Crystal; Space group; Functional; Q_LSP (−ε′/ε″) at 633 nm
CaPdSi2; Cmcm, #63; ML-r2SCAN; 0.2
Zr6GaSb2; P-62m, #189; ML-r2SCAN; 0.2